Machine-learning estimates, not calculations

GaN, Lu on the Ga site paired with Ca on the Ga site; ML-estimated hybrid DFT (HSE06); binding energy (positive if they attract) (Ca_Ga(+1) + Lu_Ga(0) → Ca_Ga–Lu_Ga(+1)): 0.08 eV
low quartz (SiO2), interstitial K atom paired with As on the Si site; estimated hybrid DFT (HSE06); binding energy (positive if they attract) (between neutral defects): 4.86 eV
hexagonal La2O3 [P-3m1], Zr on the La site paired with S on the O site; ML-predicted hybrid DFT (HSE06); binding energy (positive if they attract) (S_O(+2) + Zr_La(+1) → S_O–Zr_La(+3)): 0.54 eV
beta-Ga2O3, interstitial Li atom paired with Ti on the Ga site; ML-predicted hybrid DFT (HSE06); binding energy (positive if they attract) (Ti_Ga(+1) + Li_i(+1) → Ti_Ga–Li_i(+2)): -0.38 eV